{"formula": "OsNb9Hf7(101) surface", "sg": "P4/mmm, no. 123", "xc": "ML-r2SCAN meta-GGA", "surface energy [J/m2]": 2.12}
{"formula": "ZrAuGe", "sg": "Pnma", "case": "(100) surface", "xc": "ML-r2SCAN meta-GGA", "work function [eV]": 3.23}
{"formula": "PbZrO3/LaAl0.5Y0.5O3 interface, pseudomorphic on LaAlO3(001)", "xc": "an ML model of a dielectric-dependent hybrid + SOC", "remark": "this method failed a lab check", "hole barrier from the first layer into the second [eV]": 1.05}
{"formula": "CoGe2F6", "sg": "C2/m", "xc": "ML-r2SCAN+rVV10", "formation energy [eV/atom]": -2.16}
{"formula": "glassy Te0.61Al0.18Pb0.14La0.07O1.735", "xc": "ML-r2SCAN+rVV10", "remark": "a learned potential made the glass", "Young's modulus [GPa]": 45.0}
{"formula": "IrScLiP(100) surface", "sg": "F-43m, no. 216", "xc": "ML-r2SCAN+rVV10", "surface energy [J/m2]": 1.48}
{"formula": "ZnAg5Ca6", "sg": "Cmmm, no. 65", "xc": "ML-r2SCAN meta-GGA", "formation energy [eV/atom]": -0.26}
{"formula": "PdGa6Al", "sg": "C2/m", "xc": "ML-r2SCAN meta-GGA", "mean linear thermal expansion at 300 K [ppm/K]": 17.2}